Estimated by a model fitted to DFT

Q: What does estimated r2SCAN give for sulfur interstitial migration in orthorhombic yttrium fluoride (q=0)?
A: The migration barrier is 0.59 eV.

Task: estimate the surrogate HSE06 result for B_Ge-In_Si in zinc-blende Si0.5Ge0.5 (ordered alloy).
Answer: binding energy (positive if they attract) (B_Ge(-1) + In_Si(-1) → B_Ge–In_Si(-2)) -0.15 eV

Q: What does estimated HSE06 give for Cr_i-Li_i in diamond-cubic germanium [Fd-3m, cubic] (remark: shallow levels aren't counted)?
A: The transition level above valence band (+2/+1) is 0.33 eV.

Task: estimate the ML-predicted HSE06 result for S_N-V_Ga in wurtzite gallium nitride [P6_3mc, hexagonal].
Answer: binding energy (positive if they attract) (S_N(+1) + v_Ga(-3) → S_N–v_Ga(-2)) 2.9 eV

Task: estimate the ML-predicted HSE06 result for C on O's site next to Se on O's site in bixbyite In2O3 [Ia-3].
Answer: binding energy (positive if they attract) (C_O(+6) + Se_O(0) → C_O–Se_O(+6)) 0.36 eV

Q: What does ML-HSE06 give for Mo on Al's site next to Zr on Al's site in alpha-Al2O3 [R-3c] (remark: shallow levels aren't counted)?
A: The transition level above valence band (0/-1) is 6.12 eV.

Q: What does ML-predicted HSE06 give for Ag_Hf-O_i in monoclinic hafnium oxide?
A: The binding energy (positive if they attract) (Ag_Hf(0) + O_i(+1) → Ag_Hf–O_i(+1)) is 1.47 eV.

Task: estimate the estimated HSE06 result for C_i-Mn_i in 2H-molybdenum disulfide [P6_3/mmc, hexagonal] (remark: shallow levels aren't counted).
Answer: transition level above valence band (0/-1) 1.33 eV